Estimates for ideal, clean interfaces

Al (111) in contact with SrO (110) by ML-estimated r2SCAN+rVV10 (remark: this method failed a lab check: a work of adhesion's change between two substrates) => interfacial work of separation 1.6 J/m2
trigonal CaI2 (0001) deposited on rhombohedral LaCuO2 (01-12) by ML-estimated r2SCAN+rVV10 => interfacial work of separation 0.3 J/m2
cubic PbTiO3 (100) deposited on rhombohedral BiI3 (01-12) by ML-estimated r2SCAN+rVV10 => interfacial work of separation 0.3 J/m2
P4/mmm SrNb4O6(001) on Pa-3 CuS2(100) by ML-estimated r2SCAN+rVV10 => interfacial work of separation 1.7 J/m2
Pm-3m Sr3SnO(100) on I4/mcm Ni2B(110) by ML-estimated r2SCAN+rVV10 => interfacial work of separation 2.5 J/m2
monoclinic Nb2O5 (100) deposited on rhombohedral ZnSnF6 (01-12) by ML-estimated r2SCAN+rVV10 => interfacial work of separation 0.7 J/m2
fcc Al (111) deposited on trigonal CaCd2Sb2 (0001) by ML-estimated r2SCAN+rVV10 (remark: this method failed a lab check: work of separation) => interfacial work of separation 0.9 J/m2
CsCl-type HoHg (110) deposited on hexagonal Zn (10-10) by ML-estimated r2SCAN+rVV10 => interfacial work of separation 1.9 J/m2
orthorhombic YGe3 (010) deposited on δ-Ni2Si (001) by ML-estimated r2SCAN+rVV10 => interfacial work of separation 3.5 J/m2
orthorhombic BaAg2 (011) deposited on orthorhombic ScAlN2 (100) [wurtzite (11-20)] by ML-estimated r2SCAN+rVV10 (remark: this method failed a lab check: work of separation) => interfacial work of separation 1.1 J/m2
Na(110) on YTaO4(010) (M′-fergusonite structure) by ML-estimated r2SCAN+rVV10 (remark: this method failed a lab check: a work of adhesion's change between two substrates) => interfacial work of separation 0.7 J/m2
Fm-3m HfN(100) on P63/mmc GaSe(0001) by ML-estimated r2SCAN+rVV10 (remark: this method failed a lab check: work of separation) => interfacial work of separation 1 J/m2
P63mc ZnS(0001)B on Pmn21 Ag3PS4(010) by ML-estimated r2SCAN+rVV10 => interfacial work of separation 0.4 J/m2
monoclinic MoO2 (100) deposited on chalcopyrite ZnSnSb2 (110) by ML-estimated r2SCAN+rVV10 (remark: this method failed a lab check: work of separation) => interfacial work of separation 0.8 J/m2
P-6m2 WC(10-10) on I-42m Cu2CdGeTe4(001) by ML-estimated r2SCAN+rVV10 (remark: this method failed a lab check: work of separation) => interfacial work of separation 1.1 J/m2
bcc Ta (100) deposited on α-Mg3Sb2 (0001) by ML-estimated r2SCAN+rVV10 (remark: this method failed a lab check: work of separation) => interfacial work of separation 2.2 J/m2
I-4 Ni3P(100) on P63/mmc C(0001) by ML-estimated r2SCAN+rVV10 => interfacial work of separation 0.7 J/m2
cubic V3Si (100) deposited on delafossite CuCrO2 (1-102) by ML-estimated r2SCAN+rVV10 (remark: this method failed a lab check: work of separation) => interfacial work of separation 2.1 J/m2
rutile IrO2 (100) deposited on delafossite PtCoO2 (01-12) by ML-estimated r2SCAN+rVV10 => interfacial work of separation 2 J/m2
I4/mmm SrGa4(103) on P42/m La2Pd2O5(100) by ML-estimated r2SCAN+rVV10 (remark: this method failed a lab check: work of separation) => interfacial work of separation 1.3 J/m2
P63/mmc Zr3Al3C5(0001) on Pm-3m Ti3AlN(110) by ML-estimated r2SCAN+rVV10 => interfacial work of separation 3.3 J/m2
I4/mcm CuAl2(101) on Cmcm Pd3Te2(010) by ML-estimated r2SCAN+rVV10 => interfacial work of separation 2.5 J/m2
hexagonal LaZn5 (0001) deposited on β-Ta2N (11-2-1) by ML-estimated r2SCAN+rVV10 => interfacial work of separation 3 J/m2
antiperovskite Ti3InN (100) deposited on orthorhombic Sr2Ta2O7 (010) by ML-estimated r2SCAN+rVV10 (remark: this method failed a lab check: work of separation) => interfacial work of separation 1.5 J/m2
cubic ZnSe (110) deposited on hexagonal LiO (10-12) by ML-estimated r2SCAN+rVV10 => interfacial work of separation 0.7 J/m2
Ru (0001) in contact with N-terminated Ta2N (−12−11) by ML-estimated r2SCAN+rVV10 (remark: this method has passed no lab check, and failed one on pairs that react) => interfacial work of separation 4.5 J/m2
FeB-type ZrGe (001) deposited on rhombohedral Ni3C (01-12) by ML-estimated r2SCAN+rVV10 => interfacial work of separation 3.5 J/m2
hexagonal MoSe2 (0001) deposited on tetragonal InGaSb2 (100) [zincblende (110)] by ML-estimated r2SCAN+rVV10 => interfacial work of separation 0.3 J/m2
tetragonal YSi2 (103) deposited on cubic TaN (100) by ML-estimated r2SCAN+rVV10 => interfacial work of separation 1.8 J/m2
monoclinic Ni3Sn4 (20-1) deposited on monoclinic In2Ge2O7 (110) by ML-estimated r2SCAN+rVV10 (remark: this method failed a lab check: work of separation) => interfacial work of separation 1.1 J/m2
rhombohedral Fe2O3 (01-12) deposited on hexagonal AlN (11-20) by ML-estimated r2SCAN+rVV10 => interfacial work of separation 3.5 J/m2
cubic LaNi2 (110) deposited on β-KBiS2 (10-14) by ML-estimated r2SCAN+rVV10 (remark: this method failed a lab check: work of separation) => interfacial work of separation 2 J/m2